{"formula": "melt-quenched amorphous MgO-HfO2 (molar ratio 59:41)", "xc": "ML-r2SCAN with HSE06's shift", "remark": "a learned potential made the glass; this method failed a lab check", "estimated optical band gap (Tauc) [eV]": 5.45}